| Compound | Space group | Theory | Result |
|---|---|---|---|
| C14H38N4NiO10 | P-1 | ML-r²SCAN+rVV10 | distance to the next valence band of its spin 0.658 eV |
| InCo4Bi2Pd6Pt | P-4, #81 | ML-r2SCAN | absorption of a small sphere in water (700 to 1350 nm) 4.25 μm²/μm³ |